Machine-learning estimates for real and hypothetical materials

Formula	Space group	Functional	Remark	Estimated bandgap [eV]
ZrWO4	Imma	ML-HSE06	-	1.06
Ag2Te3	Immm	ML-HSE06	-	0.00
Mg15Zn16AlPTe31	P1	ML-HSEsol	-	2.48
BrF5	I4	ML-HSE06	-	5.55
HfTaSn2Bi2	P21/m	ML-DD-r²SCANH with spin-orbit coupling	-	0.28
YSbF8	P21	ML-HSE06+D3	-	6.81
SbSc3O6	P212121	ML-HSE06	-	3.81
Y2SeF4	P42/mnm	ML-HSE06	-	4.18
AgCr4VS8	Pm	ML-HSE06	-	1.17
Ca2HBr2F	P-4m2	ML-HSE06+D3	-	5.48
La9Y3Cu16B16C12	I4/mmm	ML-HSE06	-	0.00
Rb3CdCl5	I4/mcm	ML-HSEsol	-	4.93
Cs13DyTe6Se10S4	P2	ML-HSE06	4f levels left out	1.81
La3V8Ga3Si2Te3As4	C2	ML-HSE06	-	0.09
Hg3Te8	Pmm2	ML-HSE06	-	0.17
Ba10ScPd2Ru8O33	P21/m	ML-HSE06	-	1.09
Cs3La3HgTe8	P63/mmc	ML-HSE06	-	0.46
HgCo2P2S6	P-1	ML-HSE06	-	2.47
SrMgLa3AlO8	Amm2	ML-HSE06	-	4.13
Si9H8N4	P21	ML-HSE06	-	3.00
C4H10Tl	P21/c	ML-HSE06	-	4.44
Ba2AcLaCrTeN2	C2/m	ML-HSE06	-	0.00
RhSn10Ge4PO32	Cm	ML-HSE06	-	1.86
Si24H16N8O12	P-1	ML-HSE06	-	3.57
BaCa6Sn3BiAs8	P4/mbm	ML-HSE06	-	0.00
Mg2VO4Br	Pbcm	ML-HSE06	-	4.09
C4H10SrN8O6	P-1	ML-HSE06	-	3.17
Sc5Ni2Bi	P4/mmm	ML-HSE06	-	0.00
FeIr3Se10	Pm	ML-HSE06	-	0.00
NaBa3Sc2DyAs2O5	I-4m2	ML-HSE06	4f levels left out	1.75
NaLi2ScBr6	C2	ML-HSE06	-	4.55
Zn3HgTe4	Cmc21	ML-HSE06	-	1.65